Machine-learning estimates, not calculations

| formula | method | remark | result |
|---|---|---|---|
| TiSi(110) deposited on ScTaO4(110) | ML-estimated r2SCAN+rVV10 | this method failed a lab check: work of separation | separation work 1.52 J/m^2 |
| interface between La(111) and rhombohedral trifluoride-structured AlF3(11−20) | ML-estimated r2SCAN+rVV10 | this method failed a lab check: a work of adhesion's change between two substrates | ideal work of separation (W_sep) 0.77 J/m^2 |
| Pmn21 WTe2(001) on R-3m KLaS2(10-14) | ML-estimated r2SCAN+rVV10 | this method failed a lab check: work of separation | separation work 0.36 J/m^2 |
| Ti(0001) deposited on Ru(10-11) | ML-estimated r2SCAN+rVV10 | - | separation work 6.38 J/m^2 |
| Ca2SnO4(010) deposited on Sb2Te3(0001) | ML-estimated r2SCAN+rVV10 | - | separation work 0.43 J/m^2 |
| interface between Pb(111) and rock salt-structured BaO(110) | ML-estimated r2SCAN+rVV10 | this method failed a lab check: a work of adhesion's change between two substrates | ideal work of separation (W_sep) 0.84 J/m^2 |
| In2Si2O7(010) deposited on P(010) | ML-estimated r2SCAN+rVV10 | - | separation work 0.62 J/m^2 |
| P63/mmc Zr(10-11) on Fm-3m Co2FeAl(110) | ML-estimated r2SCAN+rVV10 | - | separation work 4.05 J/m^2 |
| R-3m YOF(0001) on Pmn21 Cu3PSe4(010) | ML-estimated r2SCAN+rVV10 | - | separation work 0.33 J/m^2 |
| CoSi(111) deposited on CaCrO4(110) | ML-estimated r2SCAN+rVV10 | this method failed a lab check: work of separation | separation work 1.48 J/m^2 |
| TiSi(110) deposited on Pt(110) | ML-estimated r2SCAN+rVV10 | - | separation work 4.68 J/m^2 |
| Pm-3m RuAl(100) on Fm-3m Au(110) | ML-estimated r2SCAN+rVV10 | - | separation work 3.42 J/m^2 |
| TbAs(100) deposited on LaCd(100) | ML-estimated r2SCAN+rVV10 | - | separation work 1.77 J/m^2 |
| ErMg(100) deposited on SrSn2As2(0001) | ML-estimated r2SCAN+rVV10 | - | separation work 1.81 J/m^2 |
| interface between Ca(111) and TaN(10−11) (ε-TaN type) | ML-estimated r2SCAN+rVV10 | this method has passed no lab check, and failed one on pairs that react | ideal work of separation (W_sep) 2.28 J/m^2 |
| CoSi(110) deposited on cubic GaN(100) | ML-estimated r2SCAN+rVV10 | this method failed a lab check: work of separation | separation work 3.81 J/m^2 |
| SnO2(100) deposited on BaS(100) | ML-estimated r2SCAN+rVV10 | - | separation work 0.72 J/m^2 |
| P63/mmc Ti2GaN(0001) on P42/mnm MgH2(101) | ML-estimated r2SCAN+rVV10 | this method failed a lab check: work of separation | separation work 2.75 J/m^2 |
| P-6m2 WN(10-12) on Fd-3m MgAl2O4(100) | ML-estimated r2SCAN+rVV10 | this method failed a lab check: work of separation | separation work 2.62 J/m^2 |
| LaRh2(111) deposited on GdGaO3(110) | ML-estimated r2SCAN+rVV10 | this method failed a lab check: work of separation | separation work 2.54 J/m^2 |
| Cmcm LaRh(001) on F-43m AlAs(110) | ML-estimated r2SCAN+rVV10 | this method failed a lab check: work of separation | separation work 1.99 J/m^2 |
| Fd-3m LiGa(111) on C2/m NbSb2(20-1) | ML-estimated r2SCAN+rVV10 | - | separation work 1.05 J/m^2 |
| interface between Mo(110) and δ-MoN-structured MoN(10−10) | ML-estimated r2SCAN+rVV10 | this method has passed no lab check, and failed one on pairs that react | ideal work of separation (W_sep) 4 J/m^2 |
| MgPd(110) deposited on SrNb2O6(010) | ML-estimated r2SCAN+rVV10 | this method failed a lab check: work of separation | separation work 1.11 J/m^2 |
| InAs(110) deposited on SrSiO3(11-1) | ML-estimated r2SCAN+rVV10 | - | separation work 0.63 J/m^2 |
| LuPd(100) deposited on KO(111) | ML-estimated r2SCAN+rVV10 | this method failed a lab check: work of separation | separation work 0.51 J/m^2 |
| BaO2(110) deposited on CdCN2(01-12) | ML-estimated r2SCAN+rVV10 | - | separation work 0.58 J/m^2 |
| FePd(101) deposited on LaRhO3(110) | ML-estimated r2SCAN+rVV10 | this method failed a lab check: work of separation | separation work 2.15 J/m^2 |
| Er2O2Se(0001) deposited on cubic GaN(111)A | ML-estimated r2SCAN+rVV10 | - | separation work 2.23 J/m^2 |
| Be(0001) on Nb2C(0001) (anti-CdI2 structure) | ML-estimated r2SCAN+rVV10 | this method has passed no lab check, and failed one on pairs that react | ideal work of separation (W_sep) 4.5 J/m^2 |
| FeAl6(100) deposited on In(110) | ML-estimated r2SCAN+rVV10 | - | separation work 1.25 J/m^2 |
| I-42d CuInS2(103) on Pnnm CaCl2(100) | ML-estimated r2SCAN+rVV10 | - | separation work 0.73 J/m^2 |